Estimated by a model fitted to DFT

According to surrogate r2SCAN+rVV10, Be(0001) on a W-terminated W₂B(001) substrate (remark: this method has passed no lab check, and failed one on pairs that react) has a work of separation of 4.82 J/m2.
At the surrogate r2SCAN+rVV10 level, Pt3Sn(111) on LaInO3(001) (orthorhombic perovskite structure) (remark: this method failed a lab check: a work of adhesion's change between two substrates) shows a work of separation of 1.56 J/m2.
According to surrogate r2SCAN+rVV10, I-42m Cu2CdSnTe4(101) on Fm-3m KF(100) has a work of separation of 0.2 J/m2.
According to surrogate r2SCAN+rVV10, Mo(110) on an Y₂Si₂O₇(111) substrate (remark: this method failed a lab check: a work of adhesion's change between two substrates) has a work of separation of 1.23 J/m2.